Surrogate-model predictions

formula; space group; case; method; remark; result
ZnSe; -; Ni_Zn–Naᵢ complex; surrogate hybrid DFT (HSE06); -; E_bind (isolated defects minus complex) for neutral defects 1.13 eV
low quartz (SiO₂); -; Ge_Si–P_Si complex; ML-estimated hybrid DFT (HSE06); -; E_bind (isolated defects minus complex) for neutral defects 0.66 eV
h-BN; P63/mmc; Nb on B's site next to a vacancy of N; ML-predicted hybrid DFT (HSE06); -; E_bind (isolated defects minus complex) for neutral defects 4.31 eV
2H-WSe₂; P6₃/mmc, #194; Br_Se–P_Se complex; estimated hybrid DFT (HSE06); -; E_bind (isolated defects minus complex) for (Br_Se-P_Se)× from Br_Se• + P_Se′ 0.43 eV
monoclinic HfZrO₄; Pc, #7; B_Zr–Nᵢ complex, ordered alloy; ML-hybrid DFT (HSE06); -; E_bind (isolated defects minus complex) for Fermi level in the middle of the gap 1.28 eV
ZnO; -; Na_Zn–Fᵢ complex; ML-estimated hybrid DFT (HSE06); -; E_bind (isolated defects minus complex) for (Na_Zn-Fᵢ)′′ from Na_Zn′ + Fᵢ′ 0.05 eV
4H-SiC; -; Si-vacancy-assisted migration of Si-site O, 1+ charge state; ML-estimated DFT (r2SCAN); -; migration barrier 7.11 eV
m-HfO₂; -; P_O–Y_Hf complex; ML-hybrid DFT (HSE06); shallow levels aren't counted; (+/0) charge transition level above the VBM 2.64 eV
hexagonal La2O3; P-3m1; Ti on La's site next to interstitial C; ML-estimated hybrid DFT (HSE06); -; E_bind (isolated defects minus complex) for (Ti_La-Cᵢ)′′ from Ti_La× + Cᵢ′′ 1.06 eV
rhombohedral LaAlO₃; R-3c, #167; Be_La–Ga_La complex; surrogate hybrid DFT (HSE06); -; E_bind (isolated defects minus complex) for (Be_La-Ga_La)••• from Be_La•• + Ga_La• 0.61 eV
zinc-blende GaAs; F-43m; interstitial Li next to interstitial Na; ML-estimated hybrid DFT (HSE06); shallow levels aren't counted; (2+/0) charge transition level below the CBM 0.11 eV
GaN; -; migration of the Mn interstitial, 1+ charge state; surrogate DFT (r2SCAN); -; migration barrier 1.2 eV
alpha-Al2O3; R-3c; Ga on Al's site next to interstitial Na; ML-estimated hybrid DFT (HSE06); -; E_bind (isolated defects minus complex) for Fermi level in the middle of the gap 0.07 eV
CdTe; -; migration of the Pt interstitial, neutral charge state; ML-DFT (r2SCAN); -; migration barrier 0.7 eV
alpha-quartz GeO2; P3121; S on O's site next to interstitial Li; estimated hybrid DFT (HSE06); -; E_bind (isolated defects minus complex) for neutral defects 0.26 eV
Ge; -; O_Ge–Sn_Ge complex; surrogate hybrid DFT (HSE06); shallow levels aren't counted; (2+/+) charge transition level above the VBM 0.14 eV
InP; -; As_P–Hᵢ complex; ML-predicted hybrid DFT (HSE06); shallow levels aren't counted; (+/-) charge transition level above the VBM 1.31 eV
rutile SnO₂; P4₂/mnm, #136; C_O–Ga_Sn complex; ML-estimated hybrid DFT (HSE06); -; E_bind (isolated defects minus complex) for (C_O-Ga_Sn)••• from C_O•••• + Ga_Sn′ 2.92 eV
monoclinic Ga₂O₃; -; B_Ga–Fe_Ga complex; estimated hybrid DFT (HSE06); -; E_bind (isolated defects minus complex) for (B_Ga-Fe_Ga)• from B_Ga× + Fe_Ga• 0.24 eV
AlN; -; migration of the As interstitial, 1+ charge state; ML-DFT (r2SCAN); -; migration barrier 1.1 eV
cubic Y₂O₃; Ia-3, #206; Ga_Y–W_Y complex; ML-estimated hybrid DFT (HSE06); -; E_bind (isolated defects minus complex) for (Ga_Y-W_Y)′′′ from Ga_Y′′ + W_Y′ 0.4 eV
C; Fd-3m; Zn migration by the interstitial mechanism, diamond-cubic, charge +2; ML-estimated DFT (r2SCAN); -; migration barrier 0.88 eV
MgO; -; Sb_Mg–Beᵢ complex; ML-estimated hybrid DFT (HSE06); -; E_bind (isolated defects minus complex) for neutral defects 1.53 eV
zircon-type HfSiO₄; -; Hᵢ–Mnᵢ complex; surrogate hybrid DFT (HSE06); -; E_bind (isolated defects minus complex) for Fermi level in the middle of the gap 0.01 eV